{"formula": "CuNiSeF", "sg": "P4/nmm", "case": "missing F atom (V_F), Δμ at the growth limit of lowest defect ΔH_f", "xc": "ML-r2SCAN with HSE06 band edges", "remark": "further charges may be stable", "formation energy with Fermi level at valence band top (charge +1) [eV]": 0.83}
{"formula": "Nb3PrO9", "sg": "P21/c", "case": "Pr antisite on the Nb site (Pr_Nb), Δμ at the growth limit of lowest defect ΔH_f", "xc": "ML-r2SCAN with HSE06 band edges", "remark": "further charges may be stable", "formation energy with Fermi level at valence band top (charge +1) [eV]": 3.13}
{"formula": "Tc2LiNa3O6", "sg": "C2/m", "case": "N atom occupying an O lattice site (N_O), Δμ at the growth limit of lowest defect ΔH_f", "xc": "ML-r2SCAN with HSE06 band edges", "remark": "further charges may be stable", "formation energy with Fermi level at valence band top (charge +1) [eV]": 1.58}
{"formula": "AlSr3P3", "sg": "Cmce", "case": "Cr atom occupying an Al lattice site (Cr_Al), Δμ at the growth limit of lowest defect ΔH_f", "xc": "ML-r2SCAN+rVV10 with HSE06 band edges", "remark": "further charges may be stable", "formation energy with Fermi level at valence band top (charge +1) [eV]": -0.24}
{"formula": "Ga4TiCaBaSe11", "sg": "P3m1", "case": "F atom occupying a Se lattice site (F_Se), Δμ at the growth limit of lowest defect ΔH_f", "xc": "ML-r2SCAN+rVV10 with HSE06 band edges", "remark": "further charges may be stable", "formation energy with Fermi level at valence band top (charge +1) [eV]": 0.10}
{"formula": "AgMg2AlSe4", "sg": "I-42m", "case": "Ge on Al's site, in the growth that favours it most", "xc": "ML-r2SCAN+rVV10 with HSE06 band edges", "remark": "further charges may be stable", "formation energy with Fermi level at valence band top (charge +1) [eV]": -0.82}
{"formula": "beta-zinc oxalate", "case": "F atom occupying an O lattice site (F_O), Δμ at the growth limit of lowest defect ΔH_f", "xc": "ML-r2SCAN with HSE06 band edges", "remark": "further charges may be stable", "formation energy with Fermi level at valence band top (charge +1) [eV]": -0.91}
{"formula": "Sc3YSe6", "sg": "P21/m", "case": "missing Y atom (V_Y), Δμ at the growth limit of lowest defect ΔH_f", "xc": "ML-r2SCAN with HSE06 band edges", "remark": "further charges may be stable", "formation energy with Fermi level at valence band top (charge +1) [eV]": 1.70}